| formula | space group | functional | bulk modulus K [GPa] |
|---|---|---|---|
| TiZnGa8Cu2 | C2/m | ML-DFT (r2SCAN) | 88 |
| CdZnIn3As3S2 | Cmc21 | ML-DFT (r2SCAN) | 60 |
| HoIrSi₃ | No. 107 | ML-DFT (r2SCAN) | 143 |
| C₈H₈BrNO₂ | No. 4 | ML-r²SCAN+rVV10 | 13.3 |
| LaHf₃Pd₆ | No. 12 | ML-DFT (r2SCAN) | 121 |
| Rb₂ZrS₄ | No. 61 | ML-r²SCAN+rVV10 | 25.7 |
| Cs₂CoCrS₄ | No. 70 | ML-r²SCAN+rVV10 | 22.8 |
| Zr₆CaIr₃Ga₂O₂ | No. 164 | ML-DFT (r2SCAN) | 149 |
| Th₂MgC₂ | No. 139 | ML-r²SCAN+rVV10 | 97 |
| Ba3Sr14TaO7F25 | P42/mcm | ML-r²SCAN+rVV10 | 76 |
| Mg₂U₃Co₂Si₄O₂₀ | No. 61 | ML-r²SCAN+U | 126 |
| Sc₂NiIr | No. 123 | ML-DFT (r2SCAN) | 145 |